Surrogate-model predictions

Compound; Symmetry; Case; Functional; Remark; Result
monoclinic HfO2; -; one Na atom in an interstitial position as a nearest neighbour of a single Ni interstitial; ML-HSE06; shallow levels aren't counted; E(+4/+3) − E_VBM 0.76 eV
sapphire (Al2O3); -; complex of Fe at an Al site and substitutional W on the Al sublattice; ML-predicted HSE06; shallow levels aren't counted; +3/+2 level relative to the VBM 2.16 eV
InGaZnO4; P2/m; nearest-neighbor pair of Ta replacing an In atom and Nb substituting for Zn, an ordered alloy; surrogate HSE06; shallow levels aren't counted; transition level for +5/+4 relative to the VBM 1.74 eV
ZB GaAs; -; K in place of one Ga atom paired with Zn substituting for Ga; estimated HSE06; shallow levels aren't counted; thermodynamic charge transition level (-2/-3) from the valence band 0.95 eV
HfZrO4; Pc; substitutional B on the Hf sublattice paired with a Cd_Zr substitution, an ordered alloy; ML-predicted HSE06; shallow levels aren't counted; transition level above valence band (-1/-3) 1.64 eV
wurtzite GaN; -; Al on Ga's site next to Ta on Ga's site; ML-estimated HSE06; shallow levels aren't counted; +2/+1 thermodynamic level (from VBM) 2.5 eV
molybdenite (MoS2); P63/mmc; complex of the Sr-on-Mo substitution and Cl on the S sublattice at nearest-neighbour separation; estimated HSE06; shallow levels aren't counted; (0/-1) level measured from the valence band maximum 0.32 eV
SiGe, ordered as zinc blende (the real alloy is random); -; complex of one Re atom in place of a host Ge atom and one Sr atom in place of a host Si atom at nearest-neighbour separation; ML-estimated HSE06; shallow levels aren't counted; transition level above valence band (0/-1) 0.87 eV
2H-WS2; P63/mmc; C_S-Mg_W pair; ML-estimated HSE06; shallow levels aren't counted; -2/-3 ionization level above the VBM 1.36 eV
2H-WSe2; -; tantalum replacing a tungsten atom beside substitutional strontium on the tungsten sublattice; surrogate HSE06; shallow levels aren't counted; -1/-2 charge-state transition energy above the VBM 0.98 eV
4H-CSi; -; vanadium at the silicon position complexed with nickel at the carbon position; estimated HSE06; shallow levels aren't counted; transition level above valence band (0/-1) 1.89 eV
beta-Ga2O3; C2/m; nearest-neighbour pair of the K_i defect and substitutional Li on the Ga site; estimated HSE06; shallow levels aren't counted; thermodynamic charge transition level (+1/0) from the valence band 1.07 eV
β-Si3N4; -; rhenium at a silicon site paired with sulfur replacing a nitrogen atom; surrogate HSE06; shallow levels aren't counted; location of ε(+3/+2) above the valence band edge 0.22 eV
zinc-blende InP; -; nearest-neighbor pair of a vacant In site and Ga replacing a P atom; ML-estimated HSE06; shallow levels aren't counted; (+1/-1) level measured from the valence band maximum 0.96 eV
bixbyite In2O3; -; nearest-neighbor pair of a fluorine atom at an interstitial site and boron at an indium site; ML-HSE06; shallow levels aren't counted; (0/-1) level measured from the valence band maximum 1.5 eV
zinc-blende GaP; F-43m; Zn on the Ga sublattice and Cl on the P sublattice side by side; ML-estimated HSE06; shallow levels aren't counted; position of the +1/0 level above the VBM 1.8 eV
A-type La2O3; -; O vacancy beside a P_O substitution; ML-predicted HSE06; shallow levels aren't counted; transition level above valence band (+3/+1) 2.41 eV
monoclinic ZrO2; P21/c; Ga_Zr substitution paired with rhenium replacing a zirconium atom; ML-estimated HSE06; shallow levels aren't counted; energy of the +3/+2 transition above the valence band top 0.22 eV
zircon-type ZrSiO4; -; Mn on Zr's site next to Y on Si's site; ML-estimated HSE06; shallow levels aren't counted; +2/+1 level, VBM-referenced 0.37 eV
rutile TiO2; -; Ag at a site normally held by Ti adjacent to one Mg atom in place of a host Ti atom; ML-HSE06; shallow levels aren't counted; 0/-1 thermodynamic level (from VBM) 0.55 eV
diamond; -; arsenic substituting for carbon paired with a Sc_C substitution; estimated HSE06; shallow levels aren't counted; transition level above valence band (+1/0) 1.69 eV
rhombohedral LaAlO3; -; 1NN complex of substitutional Si on the Al site with substitutional S on the O site; ML-estimated HSE06; shallow levels aren't counted; transition level above valence band (+7/+5) 0.43 eV
B1 MgO; -; substitutional Fe on the Mg site in the first coordination shell of a vacant Mg site; estimated HSE06; shallow levels aren't counted; transition level above valence band (-1/-2) 4.34 eV
hafnon, HfSiO4; -; Ti on the Si sublattice adjacent to the Sr-on-Hf substitution; ML-predicted HSE06; shallow levels aren't counted; (+2/+1) level measured from the valence band maximum 0.02 eV
tetragonal SrTiO3; -; Na replacing a Ti atom next to substitutional W on the Ti sublattice; estimated HSE06; shallow levels aren't counted; +1/-1 charge-state transition energy above the VBM 0.97 eV
orthorhombic Si2N2O; -; nearest-neighbor pair of the O vacancy and an I_N substitution; estimated HSE06; shallow levels aren't counted; transition level above valence band (+2/0) 3.41 eV
silicon; -; bismuth at a silicon site next to a cobalt atom at an interstitial site; ML-predicted HSE06; shallow levels aren't counted; ε(+1/0) above the valence band maximum 0.83 eV
wurtzite AlN; -; first-neighbour pair formed by one Be atom in place of a host Al atom and an extra Fe atom between lattice sites; ML-predicted HSE06; shallow levels aren't counted; ε(0/-1) − E_V 4.28 eV
bixbyite Y2O3; -; complex of selenium at an oxygen site and selenium in place of one oxygen atom; ML-predicted HSE06; shallow levels aren't counted; 0/-1 ionization level above the VBM 5.46 eV
cubic Sc2O3; Ia-3; substitutional F on the O site next to substitutional Re on the Sc site; estimated HSE06; shallow levels aren't counted; ε(-1/-2) above the valence band maximum 5.35 eV
tetragonal GeO2; -; germanium in place of one oxygen atom next to a vacant oxygen site; estimated HSE06; shallow levels aren't counted; ε(+2/+1) − E_V 1.98 eV
ceria (CeO2); Fm-3m; Ga on Ce's site next to Hf on Ce's site; surrogate HSE06; shallow levels aren't counted; transition level above valence band (0/-1) 0.9 eV